compound & space group & theory & estimated band gap [eV] \\
\hline
SrO(SO3)2 & I-4 & ML-r2SCAN+rVV10 & 5.94 \\